Within ML-r²SCAN with spin–orbit coupling, Se15H9Br3N2O4S (P-1) is found to have a conduction spin splitting of 0.0 meV.